Estimates, from a fitted model

# ML-estimated Young's modulus [gigapascals]; ML-estimated coefficient of thermal conductivity [W m⁻¹ K⁻¹]
Ca3.2Ge4Tb1.8: 100 6.9
Ti0.4V0.6B2: 577 73
Rb2CaNd6Ta2O16: 150 1.22
Ga1 Mn1 S2: 63 3.95
Cu1 Fe2 O6 Rb2 Sr1: 90 2.49
V0.5Zr0.5N0.55: 310 23.9
Fe3 Ho1 O7 Sr2: 170 3.22
Fe0.2Rh1.8 (Pm-3m): 340 63
Ta0.3Ru1.7AlB2: 330 15.7
Al2 La2 O7 Sr1: 240 3.87
Hf0.9Zr0.1: 130 20.7
Co2NbO8Sb: 240 5.1
Ti0.9Ta0.1C: 470 34.8
LiIn(PO3)4: 80 2.54
CCl2: 12 3.67
Hf2 Si1 Sn1 (P63/mmc, no. 194): 170 22.8
Al2 Mg1 N2: 250 14.8
Rh1 S1 Ti1 (F-43m, no. 216): 170 5.5
P2 Pd2 Ti1 Zn1: 150 2.75
Ce2 Ni9 S1: 170 7.9
Cr3 Pt9 Sb4 V2 Zn2: 120 1.93
Ca1 O12 Ti4 Zn3: 250 2.44
C5 Hf1 Nb1 Ta1 V1 Zr1: 450 14.3
Al0.4Ti0.6: 170 11.8